Ag2BeSiTe4 (I-4); ML-r2SCAN+rVV10; predicted band gap 1.28 eV
K12BaY13BiS25 (P1), Au(i) center; an ML model of the study of a defect (r2SCAN+rVV10, against HSE06's band edges) (remark: further charges may be stable); defect's formation energy in mid-gap, under the growth that favours it 1.45 eV
Mg2MnB4 (P21), (210) surface; ML-r²SCAN; work function 4.00 eV
bromine in platinum at 600 K; ML-r²SCAN; free energy of segregation to grain boundaries -0.99 eV
Hf12Al3Cu2Au3C4 (P-6m2), (11-21) face; ML-r²SCAN; surface energy 1.95 J/m²
calcium metaborate (P6322); ML-r²SCAN; electronic permittivity 2.73
Al(111)/Li2O(110) interface; ML-r2SCAN+rVV10 with HSE06 band edges; electron barrier 2.56 eV
Pb(001)/C-terminated Ti3AlC(111) interface; ML-r2SCAN+rVV10 (remark: this method failed a lab check); work of separation 1.67 J/m²
Sn4NbTe4 (I4/m); ML-r2SCAN+rVV10; predicted band gap 0.00 eV
Y10Hf6CSe8S2 (R3m); ML-r²SCAN; bulk modulus 95 GPa
TiV4B6 (Cmmm), (101) face; ML-r²SCAN; surface energy 3.38 J/m²
a-Si0.83Y0.17O0.766N0.766; ML-r2SCAN with HSE06's shift (remark: a learned potential made the glass; this method failed a lab check); predicted Tauc gap 4.76 eV
YSc4SbAs4 (I4/m); ML-r²SCAN; bulk modulus 83 GPa
a-(SiO2)0.83(Ta2O5)0.14(Li2O)0.029; ML-r2SCAN with HSE06's shift (remark: a learned potential made the glass; this method failed a lab check); predicted Tauc gap 5.34 eV
La2ThTaGe6W2 (Cm), (010) face; ML-r²SCAN; surface energy 1.26 J/m²
ordered Hf0.5Zr0.5O2 (P21/c), (100) face, from the bulk band edges; ML-r²SCAN; ionization energy 7.76 eV
Rb3Mg2PaS6 (C2/m); ML-r²SCAN; hole mass 2.67 m_e
amorphous Mo41Pb40Bi19 oxide; ML-r2SCAN+rVV10 (remark: a learned potential made the glass); formation energy -1.88 eV/atom
V2ZnAg3Ir6 (Cmmm), (101) face; ML-RPBE; adsorption energy of OH by RPBE -0.52 eV
V8N(100) [P42/mnm] on top of CaO(100) [Fm-3m]; ML-r2SCAN+rVV10 with HSE06 band edges (remark: this method failed a lab check); electron barrier 0.92 eV
Ba3Cu2O5 (P-4n2); ML-r²SCAN; shear modulus 44.7 GPa
TiCr2 on O-terminated diamond(111); ML-r²SCAN; interface energy -5.57 J/m²
SiO2/HfO2 (amorphous, oxide dipole layer with Sr/Zr = 50/50); ML-r²SCAN (remark: a learned potential made the glass; this method failed a lab check; the HfO2 is largely crystalline); threshold shift -0.695 V
Zr3TaC2N2 (R-3m), (01-18) face; ML-r²SCAN; adsorption energy of H by r2SCAN -0.21 eV